Estimates from a network trained on simulations:

When a lithium substitutional on zinc in zinc germanium phosphide (ZnGeP2) in I-42d, #122 (optimal growth conditions for forming the defect) is calculated with ML-r²SCAN with HSE06 band edges (remark: further charges may be stable), the E_form at the VBM (q = 0) is 1.2 eV. We ran ML-DFT-r2SCAN on CaZr3SnN6 in P222_1, #17 and found that its slope of Eg versus pressure is -1 meV/GPa. We ran ML-r²SCAN+rVV10 on C13F11BrN2O3S in P2_1, #4 and found that its estimated Eg (direct) is 2.7 eV. We ran ML-DFT-r2SCAN on TaZrPt2 in Amm2, #38 and found that its lowest plasmon energy is 14 eV.